Estimates for ideal, clean interfaces

estimated r2SCAN+rVV10 predicts that the hexagonal La(0001)/cubic TbNiSb(110) interface (remark: this method failed a lab check: work of separation) has a W_sep of 2.2 J m⁻².

estimated r2SCAN+rVV10 predicts that the tetragonal AgGaTe2(101)/orthorhombic Ba2ZnAs2(010) interface has a W_sep of 0.7 J m⁻².

estimated r2SCAN+rVV10 gives the AgMg(110)/PdCoO2(01−11) (delafossite type) interface (remark: this method has passed no lab check, and failed one on pairs that react) a W_sep of 2.6 J m⁻².

estimated r2SCAN+rVV10 gives the cubic VTc(100)/cubic Ra(110) interface a W_sep of 1.8 J m⁻².

estimated r2SCAN+rVV10 gives P21/c Co2Al9(001) on P-6m2 NbN(10-10) a W_sep of 2.6 J m⁻².

estimated r2SCAN+rVV10 predicts that the cubic Co(111)/cubic Rh(110) interface has a W_sep of 4.1 J m⁻².

estimated r2SCAN+rVV10 predicts that the cubic Ta(110)/cubic Rh(111) interface has a W_sep of 5.9 J m⁻².

estimated r2SCAN+rVV10 gives the tetragonal BaNb7O9(001)/monoclinic CuAl(001) interface a W_sep of 1.5 J m⁻².

estimated r2SCAN+rVV10 predicts that Cmc21 Bi2GeO5(100) on P21/m HfS3(001) has a W_sep of 0.3 J m⁻².

estimated r2SCAN+rVV10 gives the hexagonal Lu(0001)/tetragonal HfO2(101) interface (remark: this method failed a lab check: work of separation) a W_sep of 2.6 J m⁻².

estimated r2SCAN+rVV10 gives the tetragonal Nb4O5(201)/trigonal Er2O2Se(0001) interface (remark: this method failed a lab check: work of separation) a W_sep of 2 J m⁻².

estimated r2SCAN+rVV10 gives the tetragonal Gd2BiO2(001)/cubic HfW2(100) interface a W_sep of 3.4 J m⁻².